| crystal | space group | functional | estimated E_gap [eV] |
|---|---|---|---|
| ScZnGaAl intermetallic | Pmmm | ML-HSE06 | 0.00 |
| C7H11N3O2S | P-1 | ML-HSE06 | 3.92 |
| Li4In6Se11 | C2 | ML-HSE06 | 2.18 |
| Ge3Te2O | P-3m1 | ML-HSE06 | 0.11 |